Every entry in this file is a machine-learned estimate of what the listed functional would return, not a calculated or measured result. Some random noise has been added.

[estimated r2SCAN+rVV10] The relaxed work of separation (impurity left on the energetically preferred surface) for an interface holding 7.9 atoms of Cl per square nanometre between Sn(100) and Mo2N(101) (remark: this method has passed no lab check, and failed one on pairs that react) is about 0.5 J/m^2.
We consider the interface between Mo(110) and Si-terminated CoSi(111) containing a sheet density of 1.1e15 O atoms per cm² (remark: this method has passed no lab check, and failed one on pairs that react), for which the estimated r2SCAN+rVV10 relaxed work of separation (cost per unit area of detaching the film, with the impurity on the more favourable face) is 1.67 J/m^2.
If you need the work of separation (relaxed, with the impurity staying on whichever surface gives the lower energy) for an overlayer of Ta(110) on Sr-terminated SrHfO3(101) with 1.1e15 atoms/cm² of N at the buried interface (remark: this method failed a lab check: a work of adhesion's change between two substrates), estimated r2SCAN+rVV10 gives 1.62 J/m^2.
The estimated r2SCAN+rVV10 value of the relaxed separation work (lower of the values for leaving the impurity on the film or on the substrate) for Ir(001) in contact with corundum-structured Ga2O3(11-20) across an interface containing a sheet density of 5.2e14 Cl atoms per cm² (remark: this method failed a lab check: a work of adhesion's change between two substrates) is about 0.79 J/m^2.
At the estimated r2SCAN level, the work of separation for baddeleyite-structured HfO2(111) coated with CuZn(110), with 2.1 O atoms per square nanometre at the boundary (remark: not checked against measurements) is 1.1 J/m^2.
We report the estimated r2SCAN separation energy per unit area (after relaxation, impurity kept on the side that minimizes the energy) for Ce(001) deposited over C impurities at 3.8e14 cm⁻² on Zr-terminated ZrB2(0001) (remark: not checked against measurements) as 3.1 J/m^2.
Based on estimated r2SCAN, the impurity-modified work of separation for Rh(111) deposited over Zr at an areal density of 3.4 nm^-2 on TiN(001) (remark: not checked against measurements) is estimated at 1.9 J/m^2.
For RuO2(110) covered first with 4.1e14 atoms/cm² of O and then with In(101) (remark: this method has passed no lab check, and failed one on pairs that react), we find the estimated r2SCAN+rVV10 interfacial work of separation to be 2.0 J/m^2.
